Estimated by a model fitted to DFT

[ML-estimated HSE06] 3C-SiC, nitrogen substituting for silicon next to hafnium substituting for carbon (NSi–HfC): binding energy (positive means attraction) for neutral pair from neutral constituents = 2.3 eV
[estimated HSE06] θ-Al2O3 (space group C2/m), vacancy of Al next to a vacancy of Al: binding energy (positive means attraction) for v_Al′′ + v_Al′′ ⇌ (v_Al–v_Al)′′′′ = -0.66 eV
[ML-HSE06] cubic diamond (C), nitrogen at an interstitial site next to a carbon self-interstitial (N_i–C_i): binding energy (positive means attraction) for Fermi level in the middle of the gap = 4.86 eV
[surrogate HSE06] monoclinic ZrO2 (space group P21/c), Re on Zr's site next to Se on O's site: binding energy (positive means attraction) for Re_Zr′ + Se_O× ⇌ (Re_Zr–Se_O)′ = 0.79 eV
[ML-HSE06] baddeleyite-type HfO2, oxygen self-interstitial next to barium substituting for hafnium (O_i–Ba_Hf): binding energy (positive means attraction) for Ba_Hf′′ + O_i× ⇌ (Ba_Hf–O_i)′′ = 0.97 eV
[estimated HSE06] HfZrO4 (space group Pc), N on O's site next to Na on Hf's site, an ordered alloy: binding energy (positive means attraction) for N_O••••• + Na_Hf′ ⇌ (N_O–Na_Hf)•••• = 3.41 eV
[ML-estimated HSE06] zircon-type HfSiO4, hydrogen at an interstitial site next to arsenic substituting for oxygen (H_i–As_O): binding energy (positive means attraction) for As_O′ + H_i• ⇌ (As_O–H_i)× = 1.57 eV
[ML-predicted HSE06] wurtzite AlN, silicon substituting for nitrogen next to boron substituting for aluminum (SiN–BAl): binding energy (positive means attraction) for B_Al× + Si_N• ⇌ (B_Al–Si_N)• = 1.63 eV
[ML-predicted HSE06] diamond cubic Si, substitutional palladium dopant next to a substitutional gallium dopant (PdSi–GaSi): binding energy (positive means attraction) for Fermi level at the valence band maximum = 1.2 eV
[ML-HSE06] hexagonal GaN, zirconium substituting for gallium next to boron substituting for gallium (ZrGa–BGa): binding energy (positive means attraction) for B_Ga× + Zr_Ga• ⇌ (B_Ga–Zr_Ga)• = 0.16 eV
[ML-predicted HSE06] InGaZnO4 (space group P2/m), germanium substituting for gallium next to iron substituting for indium (GeGa–FeIn), ordered alloy phase: binding energy (positive means attraction) for Fermi level at the conduction band minimum = 0.32 eV